Compound & Space group & System & Theory & Remark & Result \\
\hline
CaIrO$_4$ & P2$_1$, No. 4 & - & ML-DFT (r2SCAN) & - & phonon-limited resistivity at 300 K 102 μΩ cm \\
Ti$_{16}$Al$_2$Cr$_{21}$Cd & Pmmm, No. 47 & - & ML-DFT (r2SCAN) & - & energy of formation 0.0 eV/atom \\
Nd$_2$MgHfO$_6$ & P2$_1$/c, No. 14 & - & ML-DFT (r2SCAN) & 4f levels left out & estimated band gap 5.2 eV \\
ScB$_{12}$ contact to c-BN(110) & - & - & ML-r2SCAN with HSE06 band edges & this method failed a lab check & electron barrier 2.7 eV \\
Zr$_2$SbNi$_2$ & Immm, No. 71 & - & ML-DFT (r2SCAN) & - & plasma frequency 3.5 eV \\
RbTlPdI$_4$ & P4/mmm, No. 123 & - & ML-vdW-DF-cx & - & estimated band gap 0.5 eV \\
Li4Ta2ZnO10 & Pbcn & - & ML-DFT (r2SCAN) & - & estimated band gap 3.4 eV \\
BaBeB$_4$O$_8$ (21-30) & P6$_3$mc, No. 186 & from the bulk band edges & ML-DFT (r2SCAN) & - & ionization energy 7.2 eV \\
amorphous Zr0.6Al0.4O1.8 on 4H-SiC & - & - & ML-r2SCAN with hybrid band edges & a learned potential made the glass; this method failed a lab check & electron barrier 0.7 eV \\
Mg$_5$Co$_2$O$_8$ & Immm, No. 71 & - & ML-r2SCAN+U & without LO-TO splitting & top optical phonon 655 cm-1 \\
amorphous Ge13Sb23Se64 & - & - & ML-r2SCAN+rVV10 & a learned potential made the glass & density 4.7 g/cm³ \\
AuAsI & P-1, No. 2 & - & ML-r2SCAN+rVV10 & - & hole mass 0.6 m_e \\